Estimates for ideal, clean interfaces

Q: What does surrogate r²SCAN+rVV10 give for the R$\bar{3}$m KPrS$_2$ (10$\bar{1}$4)/F$\bar{4}$3m InAs (100) interface?
A: The work of separation W$_{sep}$ is 0.6 J/m².

Q: What does surrogate r²SCAN+rVV10 give for P3121 AlPO4(0001) on R-3m LiCoO2(0001)?
A: The work of separation W$_{sep}$ is 2.4 J/m².

Task: estimate the surrogate r²SCAN+rVV10 result for Im-3m Mo(110) on C2/m TaAs2(10-1).
Answer: work of separation W$_{sep}$ 3 J/m²

Q: What does surrogate r²SCAN+rVV10 give for P42/nmc Nb4O5(201) on Pm-3m YZn(111)?
A: The work of separation W$_{sep}$ is 2.2 J/m².

Q: What does surrogate r²SCAN+rVV10 give for the P$\bar{6}$m2 ZrTe (11$\bar{2}$0)/Fm$\bar{3}$m Pt (110) interface?
A: The work of separation W$_{sep}$ is 3.9 J/m².

Q: What does surrogate r²SCAN+rVV10 give for the P6$_2$22 TaGe$_2$ (0001)/P4/mmm Ba$_2$Nb$_5$O$_9$ (001) interface?
A: The work of separation W$_{sep}$ is 1.6 J/m².

Q: What does surrogate r²SCAN+rVV10 give for Ni(111) on HfC(110) (rock salt structure) (remark: this method has passed no lab check, and failed one on pairs that react)?
A: The work of separation W$_{sep}$ is 4.6 J/m².

Task: estimate the surrogate r²SCAN+rVV10 result for the P6$_3$/mmc Re (10$\bar{1}$0)/Fddd TiGe$_2$ (111) interface.
Answer: work of separation W$_{sep}$ 3.7 J/m²

Task: estimate the surrogate r²SCAN+rVV10 result for Pm-3m TaIr3(100) on R-3m PdCoO2(01-15).
Answer: work of separation W$_{sep}$ 4.2 J/m²

Q: What does surrogate r²SCAN+rVV10 give for the Fm$\bar{3}$m Al (110)/I4/m Nb$_4$N$_5$ (100) interface?
A: The work of separation W$_{sep}$ is 1.9 J/m².

Q: What does surrogate r²SCAN+rVV10 give for the Im$\bar{3}$m Mo (100)/Im$\bar{3}$m Ta (110) interface?
A: The work of separation W$_{sep}$ is 4.9 J/m².

Q: What does surrogate r²SCAN+rVV10 give for the Pnnm Zr$_2$Se (010)/Fm$\bar{3}$m Pd (111) interface?
A: The work of separation W$_{sep}$ is 4.1 J/m².

Task: estimate the surrogate r²SCAN+rVV10 result for the Pm$\bar{3}$m MgPd (110)/Fm$\bar{3}$m K$_2$SiF$_6$ (110) interface (remark: this method failed a lab check: work of separation).
Answer: work of separation W$_{sep}$ 0.4 J/m²

Task: estimate the surrogate r²SCAN+rVV10 result for the Fm$\bar{3}$m LaSe (100)/C2/m Ni$_3$Sn$_4$ (100) interface.
Answer: work of separation W$_{sep}$ 1.9 J/m²

Q: What does surrogate r²SCAN+rVV10 give for NbC (001) covered by Sb (0001) (remark: this method has passed no lab check, and failed one on pairs that react)?
A: The work of separation W$_{sep}$ is 0.7 J/m².

Q: What does surrogate r²SCAN+rVV10 give for the P6$_3$/mmc SrAgP (0001)/P$\bar{3}$m1 BaMg$_2$P$_2$ (0001) interface?
A: The work of separation W$_{sep}$ is 1.4 J/m².

Q: What does surrogate r²SCAN+rVV10 give for the P6$_3$/mmc Hf (0001)/P6$_3$/mmc PdTe (10$\bar{1}$0) interface?
A: The work of separation W$_{sep}$ is 3.2 J/m².

Q: What does surrogate r²SCAN+rVV10 give for the R$\bar{3}$m MgCN$_2$ (01$\bar{1}$2)/R$\bar{3}$c Fe$_2$O$_3$ (10$\bar{1}$1) interface?
A: The work of separation W$_{sep}$ is 0.8 J/m².

Task: estimate the surrogate r²SCAN+rVV10 result for the P6$_3$/mmc Co (10$\bar{1}$1)/Fm$\bar{3}$m Cu (110) interface.
Answer: work of separation W$_{sep}$ 3.5 J/m²

Task: estimate the surrogate r²SCAN+rVV10 result for the Fm$\bar{3}$m Ir$_2$P (111)/Fm$\bar{3}$m K$_2$Se (111) interface (remark: this method failed a lab check: work of separation).
Answer: work of separation W$_{sep}$ 0.6 J/m²

Task: estimate the surrogate r²SCAN+rVV10 result for the Fm$\bar{3}$m Cu (110)/Fm$\bar{3}$m GeTe (110) interface (remark: this method failed a lab check: work of separation).
Answer: work of separation W$_{sep}$ 1.8 J/m²

Task: estimate the surrogate r²SCAN+rVV10 result for C2/m NbSb2(001) on P-6m2 MoP(0001).
Answer: work of separation W$_{sep}$ 4 J/m²

Q: What does surrogate r²SCAN+rVV10 give for the R$\bar{3}$m NaHF$_2$ (01$\bar{1}$2)/I4/mmm Rb$_2$HgO$_2$ (001) interface?
A: The work of separation W$_{sep}$ is 0.2 J/m².

Q: What does surrogate r²SCAN+rVV10 give for the C2/c Cu$_6$Sn$_5$ (100)/R$\bar{3}$ Mo$_3$Te$_4$ (11$\bar{2}$0) interface?
A: The work of separation W$_{sep}$ is 1 J/m².